Surrogate-model predictions

baddeleyite (ZrO2), Hf on Zr's site next to O on Zr's site by surrogate HSE06 (remark: shallow levels aren't counted) → transition level above valence band (+1/0) 1.46 eV